ML-r²SCAN with HSE06 band edges predicts that substitutional W on the vanadium site in orthorhombic FO5SeSrV [#61] (growth conditions giving the lowest defect formation energy) (remark: further charges may be stable) has a defect formation energy at mid-gap of 0.26 eV.
ML-r²SCAN with HSE06 band edges gives an As vacancy in monoclinic As2BiCs4RbSi [#11] (growth conditions giving the lowest defect formation energy) (remark: further charges may be stable) a defect formation energy at mid-gap of 0.76 eV.
an ML model of the study of a defect (r²SCAN+rVV10, against HSE06's band edges, with one trapped carrier's self-interaction removed) predicts that substitutional Be on the Sc site in rhombohedral Fe4Mg5S10Sc6Se5Te5 [#160] (remark: further charges may be stable) has a defect formation energy E_f (E_F at midgap, most favorable chemical potentials) of 0.85 eV.
an ML model of the study of a defect (r²SCAN, against HSE06's band edges) gives a Cu interstitial in cubic ordered Mg0.25Cd0.75O [#215] (remark: further charges may be stable) a defect formation energy E_f (E_F at midgap, most favorable chemical potentials) of 0.32 eV.
an ML model of the study of a defect (r²SCAN+rVV10, against HSE06's band edges) gives substitutional Pd on the Ag site in orthorhombic Ag3Ge6Si3Sn2 [#62] (remark: further charges may be stable) a defect formation energy E_f (E_F at midgap, most favorable chemical potentials) of 0.75 eV.
an ML model of the study of a defect (r²SCAN+rVV10, against HSE06's band edges) gives a Ni interstitial in cubic PbSe [#225] (remark: further charges may be stable) a defect formation energy E_f (E_F at midgap, most favorable chemical potentials) of 1.35 eV.
ML-r²SCAN+rVV10 with HSE06 band edges predicts that substitutional Pd on the Ta site in cubic Ag3S4Ta [#215] (growth conditions giving the lowest defect formation energy) (remark: further charges may be stable) has a defect formation energy at mid-gap of 2.50 eV.
ML-r²SCAN+rVV10 with HSE06 band edges gives substitutional Ni on the Sn site in trigonal S2Sn [#164] (growth conditions giving the lowest defect formation energy) (remark: further charges may be stable) a defect formation energy at mid-gap of 0.91 eV.
ML-r²SCAN with HSE06 band edges predicts that a Ba vacancy in trigonal BaCr2O5Sr [#143] (growth conditions giving the lowest defect formation energy) (remark: further charges may be stable) has a defect formation energy at mid-gap of 0.54 eV.
an ML model of the study of a defect (r²SCAN, against HSE06's band edges) predicts that Si on Sn's site in HgSnN2 [Pna21] (remark: further charges may be stable) has a defect formation energy E_f (E_F at midgap, most favorable chemical potentials) of 0.74 eV.
ML-r²SCAN with HSE06 band edges predicts that N on Se's site in Cd5Se4S [R3m] (in the growth that favours it most) (remark: further charges may be stable) has a defect formation energy at mid-gap of 2.93 eV.
ML-r²SCAN with HSE06 band edges gives a Ge interstitial in orthorhombic AlF3 [#63] (growth conditions giving the lowest defect formation energy) (remark: further charges may be stable) a defect formation energy at mid-gap of 3.75 eV.